| compound | space group | case | theory | isotopically pure lattice thermal conductivity [W/(m·K)] |
|---|---|---|---|---|
| SrRhNiO6 | P312 | T/K = 300 | ML-r2SCAN | 9.1 |